Task: estimate the ML-r²SCAN+rVV10 result for monolayer MoSe2 on Td-WTe2.
Answer: unrelaxed work of separation W_sep 0.27 J/m2

Q: What does ML-r²SCAN+rVV10 give for the Cu3Au (111)–single-layer ZrNCl interface?
A: The unrelaxed work of separation W_sep is 0.35 J/m2.

Task: estimate the ML-r²SCAN+rVV10 result for monolayer h-BN on Td-WTe2.
Answer: unrelaxed work of separation W_sep 0.25 J/m2

Q: What does ML-r²SCAN+rVV10 give for the 1T-TaSe2–single-layer PtTe2 interface?
A: The unrelaxed work of separation W_sep is 0.31 J/m2.

Task: estimate the ML-r²SCAN+rVV10 result for the Hf (0001)–single-layer SnS interface.
Answer: unrelaxed work of separation W_sep 4.50 J/m2

Q: What does ML-r²SCAN+rVV10 give for the CoSi2 (111)–single-layer α-In2Se3 (octahedral In down) interface?
A: The unrelaxed work of separation W_sep is 1.21 J/m2.

Task: estimate the ML-r²SCAN+rVV10 result for the NiAl (110)–single-layer WS2 interface.
Answer: unrelaxed work of separation W_sep 0.58 J/m2

Q: What does ML-r²SCAN+rVV10 give for monolayer HfSe2 on Pt(100)?
A: The unrelaxed work of separation W_sep is 1.46 J/m2.

Task: estimate the ML-r²SCAN+rVV10 result for the Au (100)–single-layer PbI2 interface.
Answer: unrelaxed work of separation W_sep 0.44 J/m2

Task: estimate the ML-r²SCAN+rVV10 result for the PdBi2–single-layer PbI2 interface.
Answer: unrelaxed work of separation W_sep 0.22 J/m2

Q: What does ML-r²SCAN+rVV10 give for the Ti3C2Cl2–single-layer GaTe interface?
A: The unrelaxed work of separation W_sep is 0.21 J/m2.

Q: What does ML-r²SCAN+rVV10 give for the Zn (0001)–single-layer MoSi2N4 interface?
A: The unrelaxed work of separation W_sep is 0.37 J/m2.

Q: What does ML-r²SCAN+rVV10 give for the Pb (100)–single-layer TiS3 interface?
A: The unrelaxed work of separation W_sep is 0.43 J/m2.

Task: estimate the ML-r²SCAN+rVV10 result for the Ta2Se–single-layer PdSe2 interface.
Answer: unrelaxed work of separation W_sep 0.37 J/m2

Task: estimate the ML-r²SCAN+rVV10 result for monolayer phosphorene on Cd(10-10).
Answer: unrelaxed work of separation W_sep 0.51 J/m2

Q: What does ML-r²SCAN+rVV10 give for the Pb (111)–single-layer PbI2 interface?
A: The unrelaxed work of separation W_sep is 0.25 J/m2.

Task: estimate the ML-r²SCAN+rVV10 result for the Al (111)–single-layer HfS2 interface.
Answer: unrelaxed work of separation W_sep 0.51 J/m2

Q: What does ML-r²SCAN+rVV10 give for the Cd (0001)–single-layer SnS2 interface?
A: The unrelaxed work of separation W_sep is 0.55 J/m2.

Task: estimate the ML-r²SCAN+rVV10 result for the Nb (110)–single-layer SnO interface.
Answer: unrelaxed work of separation W_sep 1.57 J/m2

Q: What does ML-r²SCAN+rVV10 give for the Co (10-10)–single-layer TiS3 interface?
A: The unrelaxed work of separation W_sep is 3.09 J/m2.

Task: estimate the ML-r²SCAN+rVV10 result for monolayer phosphorene on graphite.
Answer: unrelaxed work of separation W_sep 0.34 J/m2

Q: What does ML-r²SCAN+rVV10 give for the VTe2–single-layer phosphorene interface?
A: The unrelaxed work of separation W_sep is 0.30 J/m2.

Task: estimate the ML-r²SCAN+rVV10 result for monolayer ZrS2 on ZrSiTe.
Answer: unrelaxed work of separation W_sep 0.26 J/m2

Task: estimate the ML-r²SCAN+rVV10 result for monolayer ZrS2 on Pd(100).
Answer: unrelaxed work of separation W_sep 1.79 J/m2